Learned estimates of DFT results for possibly hypothetical materials (not simulated directly)

a-Si54H32B14 (mass density 1.803 g cm⁻³) by ML-r²SCAN+rVV10 (remark: a learned potential made the glass) → modulus of elasticity 60 GPa
Mg14HgZnO16 [P4/mmm, #123] by ML-HSE06 → formation energy per atom -2.50 eV per atom